Q: What does ML-r2SCAN give for tantalum oxyphosphate [P4/n]?
A: The εs is 12.

Q: What does ML-RPBE give for HfO12Y4Zr3 (100) [Pnma]?
A: The E_ads of OH (RPBE) is -2.4 eV.

Task: estimate the ML-HSE06+SOC result for In0.25Ga0.75As0.6875Sb0.3125/In0.6875Al0.3125As0.75Sb0.25 on GaSb(001) (remark: this method failed a lab check).
Answer: conduction band offset ΔEc (positive if lower in the first layer) 0.2 eV

Q: What does ML-r2SCAN give for GeRu2Sc [I4/mmm]?
A: The modulus of elasticity in shear is 84 GPa.

Q: What does ML-HSE06 give for Ac2S6Tl3Y [Pnna]?
A: The estimated Eg is 2.3 eV.

Task: estimate the ML-HSE06 result for amorphous Ge24As16In10Se43S7 (remark: a learned potential made the glass).
Answer: estimated band gap excluding tail states 2.0 eV

Task: estimate the ML-r2SCAN result for Au12Rh3Sc4Sr2Ti [P3m1].
Answer: estimated Eg 0.0 eV

Task: estimate the ML-r2SCAN with HSE06 band edges result for a Ta3B4/BAs(001) Schottky contact (remark: this method failed a lab check).
Answer: barrier height ΦBn 1.3 eV